Machine-learning estimates, not calculations

[ML-predicted r2SCAN+rVV10] Fm-3m LaS(100) on P63mc InN(10-10) (remark: this method failed a lab check: work of separation): work of separation W_sep = 1.66 J/m2
[ML-predicted r2SCAN+rVV10] Fm-3m Pt(110) on Fddd Ag2SO4(011) (remark: this method failed a lab check: work of separation): work of separation W_sep = 1.7 J/m2
[ML-predicted r2SCAN+rVV10] Y(0001)/Zr-terminated Zr2SnC(0001) (211 MAX type) (remark: this method has passed no lab check, and failed one on pairs that react): work of separation W_sep = 2.67 J/m2
[ML-predicted r2SCAN+rVV10] fcc Ag(111)/rock-salt InTe(111): work of separation W_sep = 1.3 J/m2